| formula | space group | system | theory | remark | transition level above valence band (+1/0) [eV] |
|---|---|---|---|---|---|
| ZnSc2O4 | Fd-3m | Mn on the Zn site (Mn_{Zn}) | ML-hybrid DFT (HSE06) | further charges may be stable | 1.5 |
| ZrSnS3 | Pnma | Nb on the Zr site (Nb_{Zr}) | ML-hybrid DFT (HSE06) | further charges may be stable | 0.8 |
| RbK2Ho(PO4)2 | P-3m1, no. 164 | Pd on the Ho site | ML-hybrid DFT (HSE06) | further charges may be stable; 4f levels left out | 0.6 |
| Mg2HgS3 | Fdd2 | Sn on the Mg site (Sn_{Mg}) | ML-hybrid DFT (HSE06) | further charges may be stable | 1.9 |
| CdTiO3 | R-3 | native O interstitial (O_{i}) | ML-r2SCAN with HSE06 band edges | further charges may be stable | 1.0 |
| Ag2HgGeSe2S2 | C2 | F on the Se site (F_{Se}) | ML-r2SCAN+rVV10 with HSE06 band edges | further charges may be stable | 1.0 |
| ZnAl10O16 | R3m | Ag on Al's site | ML-DD-RSH-CAM | further charges may be stable | 1.7 |
| weberite-type Dy3TaO7 | C222_1 | native O interstitial (O_{i}) | ML-hybrid DFT (HSE06) | further charges may be stable; 4f levels left out | 0.8 |
| MgGaAsS | R3m | Si on the Ga site (Si_{Ga}) | ML-DD-RSH-CAM | further charges may be stable | 2.3 |
| Ga3AlSb4 | P-43m | antisite Sb on the Ga sublattice (Sb_{Ga}) | ML-hybrid DFT (HSE06) | further charges may be stable | 0.8 |
| PaV3O6 | R3 | Ti on Pa's site | ML-r2SCAN with HSE06 band edges | further charges may be stable | 0.3 |
| Sr3Al3Ge2SbO14 | P321 | As on Ge's site | ML-r2SCAN with HSE06 band edges | further charges may be stable | 4.2 |
| HgGa4Sb4Te | R3m | Gd on the Hg site (Gd_{Hg}) | ML-r2SCAN+rVV10 with HSE06 band edges | further charges may be stable; 4f levels left out | 0.5 |
| In7AlP8 | P4_2/m | native P interstitial (P_{i}) | ML-hybrid DFT (HSE06) | further charges may be stable | 0.9 |
| MgS2O5 | Pbcn | O vacancy defect (Vac_{O}) | ML-DD-RSH-CAM | further charges may be stable | 3.1 |
| BePt4S5 | P42/m | interstitial Be | ML-hybrid DFT (HSE06) | further charges may be stable | 1.5 |
| Bi2Te3O9 | P6_3/m | Pb on the Bi site (Pb_{Bi}) | ML-DD-RSH-CAM | further charges may be stable | 1.3 |
| SrSeO3 | P2_1/m | Cl on the O site (Cl_{O}) | ML-r2SCAN with HSE06 band edges | further charges may be stable | 2.9 |
| Be2GeSiAs4 | I-4 | Si vacancy defect (Vac_{Si}) | ML-r2SCAN with HSE06 band edges | further charges may be stable | 0.2 |
| BiTa7O19 | P-6c2 | O vacancy defect (Vac_{O}) | ML-DD-RSH-CAM | further charges may be stable | 4.0 |
| Mg6Te5S | C2/m | Hf on Mg's site | ML-hybrid DFT (HSE06) | further charges may be stable | 1.5 |
| Na2ZnSi2S6 | Cc | Zn on Si's site | ML-r2SCAN with HSE06 band edges | further charges may be stable | 0.9 |
| ZnGeP2 | I-42d | Tb on Zn's site | ML-r2SCAN with HSE06 band edges | further charges may be stable; 4f levels left out | 1.7 |
| NiAu2F8 | P21/c | F vacancy | ML-DD-RSH-CAM | further charges may be stable | 3.0 |